formula  theory  result
rock-salt LiI (100)/tetragonal CdSnP2 (100) heterointerface  ML-r2SCAN+rVV10 with HSE06 band edges  Ev(LiI) - Ev(CdSnP2) -0.88 eV
cubic HfO2 (111)/hexagonal GaS (0001) heterointerface  ML-r2SCAN+rVV10 with HSE06 band edges  Ev(HfO2) - Ev(GaS) -1.55 eV
F-43m SiC(110) on Fm-3m Xe(100)  ML-r2SCAN+rVV10 with HSE06 band edges  Ev(SiC) - Ev(Xe) 1.75 eV
trigonal GeO2 (10-10)/trigonal Li2ZrF6 (10-10) heterointerface  ML-r2SCAN+rVV10 with HSE06 band edges  Ev(GeO2) - Ev(Li2ZrF6) 1.82 eV
Fm-3m RbF(100) on P4mm BaTiO3(110), fit 3  ML-r2SCAN+rVV10 with HSE06 band edges  Ev(RbF) - Ev(BaTiO3) -2.56 eV
P63mc ZnS(10-10) [4H polytype] on R-3 La4Ti3O12(10-14)  ML-r2SCAN+rVV10 with HSE06 band edges  Ev(ZnS) - Ev(La4Ti3O12) 1.34 eV
monoclinic SrNb2O6 (010)/cubic GeTe (110) heterointerface  ML-r2SCAN+rVV10 with HSE06 band edges  Ev(SrNb2O6) - Ev(GeTe) -4.04 eV
orthorhombic AlInN2 (010) [wurtzite (10-10)]/hexagonal BN (0001) heterointerface  ML-r2SCAN+rVV10 with HSE06 band edges  Ev(AlInN2) - Ev(BN) 0.54 eV
R-3m CdCN2(01-12) on R-3c Ga2O3(01-12)  ML-r2SCAN+rVV10 with HSE06 band edges  Ev(CdCN2) - Ev(Ga2O3) 1.54 eV
cubic HfO2 (110)/orthorhombic YF3 (010) heterointerface  ML-r2SCAN+rVV10 with HSE06 band edges  Ev(HfO2) - Ev(YF3) 3.61 eV
orthorhombic GaO2H (100)/fluorite CaF2 (110) heterointerface  ML-r2SCAN+rVV10 with HSE06 band edges  Ev(GaO2H) - Ev(CaF2) 1.27 eV
P21/m HfSe3(001) on Fm-3m KBr(100)  ML-r2SCAN+rVV10 with HSE06 band edges  Ev(HfSe3) - Ev(KBr) 0.96 eV
trigonal BaMg2P2 (0001)/hexagonal K3As (0001) heterointerface  ML-r2SCAN+rVV10 with HSE06 band edges  Ev(BaMg2P2) - Ev(K3As) -0.38 eV
tetragonal LaOCl (001)/anticotunnite Mg2Ge (001) heterointerface  ML-r2SCAN+rVV10 with HSE06 band edges  Ev(LaOCl) - Ev(Mg2Ge) -4.59 eV
pyroxene-type BiGaO3 (010)/hexagonal WSe2 (0001) heterointerface, lattice match 2  ML-r2SCAN+rVV10 with HSE06 band edges  Ev(BiGaO3) - Ev(WSe2) -0.23 eV
trigonal Ag2BaS2 (10-11)/tetragonal ScPO4 (100) heterointerface  ML-r2SCAN+rVV10 with HSE06 band edges  Ev(Ag2BaS2) - Ev(ScPO4) 3.38 eV
monoclinic ScAl3N4 (010) [wurtzite (11-20)]/tetragonal Cu2CdSnS4 (001) heterointerface  ML-r2SCAN+rVV10 with HSE06 band edges  Ev(ScAl3N4) - Ev(Cu2CdSnS4) -1.02 eV
Pnma BaSi2O5(100) on P-3m1 La2O2S(0001)  ML-r2SCAN+rVV10 with HSE06 band edges  Ev(BaSi2O5) - Ev(La2O2S) -1.78 eV
P-4m2 AlInAs2(112) [zincblende (110)] on Fd-3m ZnAl2O4(100)  ML-r2SCAN+rVV10 with HSE06 band edges  Ev(AlInAs2) - Ev(ZnAl2O4) 3.32 eV
orthorhombic LaInO3 (110)/trigonal La2O3 (0001) heterointerface  ML-r2SCAN+rVV10 with HSE06 band edges  Ev(LaInO3) - Ev(La2O3) -0.15 eV
P63/mmc MgMoN2(10-12) on Pm-3m RbAu(110)  ML-r2SCAN+rVV10 with HSE06 band edges  Ev(MgMoN2) - Ev(RbAu) 0.39 eV
trigonal SrMg2Sb2 (0001)/cubic ZnSe (110) heterointerface  ML-r2SCAN+rVV10 with HSE06 band edges  Ev(SrMg2Sb2) - Ev(ZnSe) 1.02 eV
cubic Rb2S (110)/tetragonal PbTiO3 (100) heterointerface  ML-r2SCAN+rVV10 with HSE06 band edges  Ev(Rb2S) - Ev(PbTiO3) 0.82 eV
cubic ZnSe (100)/tetragonal Ba3SiO5 (110) heterointerface  ML-r2SCAN+rVV10 with HSE06 band edges  Ev(ZnSe) - Ev(Ba3SiO5) 0.99 eV
tetragonal InPS4 (100)/monoclinic TaON (100) heterointerface  ML-r2SCAN+rVV10 with HSE06 band edges  Ev(InPS4) - Ev(TaON) 0.73 eV
SiO2 (001) (P4_12_12)/rhombohedral BaGeF6 (11-20) heterointerface  ML-r2SCAN+rVV10 with HSE06 band edges  Ev(SiO2) - Ev(BaGeF6) 1.59 eV
perovskite KMgH3 (110)/rhombohedral Ba2BiSbO6 (11-20) heterointerface  ML-r2SCAN+rVV10 with HSE06 band edges  Ev(KMgH3) - Ev(Ba2BiSbO6) -0.54 eV
Pnnm InS(010) on Fm-3m CrN(100)  ML-r2SCAN+rVV10 with HSE06 band edges  Ev(InS) - Ev(CrN) -0.51 eV
Pnma MoO3(100) on Pm-3m SrMnO3(100)  ML-r2SCAN+rVV10 with HSE06 band edges  Ev(MoO3) - Ev(SrMnO3) -1.49 eV
I-42d CuAlSe2(101) on P-3m1 HfS2(0001)  ML-r2SCAN+rVV10 with HSE06 band edges  Ev(CuAlSe2) - Ev(HfS2) 0.89 eV
cubic RbHgF3 (110)/tetragonal CuInSe2 (101) heterointerface  ML-r2SCAN+rVV10 with HSE06 band edges  Ev(RbHgF3) - Ev(CuInSe2) -1.45 eV
R-3m Bi2Te3(0001) on Fm-3m NaI(100)  ML-r2SCAN+rVV10 with HSE06 band edges  Ev(Bi2Te3) - Ev(NaI) 0.82 eV